Formula	Space group	Theory	Estimated band gap [eV]
Sc5O8	C2/m, no. 12	ML-HSE06	1.30
K2Co3Pb16S22O4	P1, no. 1	ML-HSE06	0.95
NaSrCuH6	F-43m, no. 216	ML-HSE06	2.50
C16H11Ge2OP	P-1, no. 2	ML-HSE06	4.02
Ag8Cu8Al16GeS31	Cm, no. 8	ML-HSE06	2.04
Ag2Sc2ZrS6	P-31m	ML-HSE06	1.82
Ba4CuHg2Te2O14	P-1, no. 2	ML-HSE06	2.25
NaRb2CaBr5	I4/mcm, no. 140	ML-HSE06	5.13
PbTi2MgO6	I212121, no. 24	ML-HSE06	3.46
Ca3Ga3SbSi2O14	P321, no. 150	ML-HSE06	5.55
GaSeBr	P3m1, no. 156	ML-DD-RSH-CAM with spin-orbit coupling	3.41
BaBeGe2O6	R3, no. 146	ML-DD-r2SCANH with spin-orbit coupling	6.38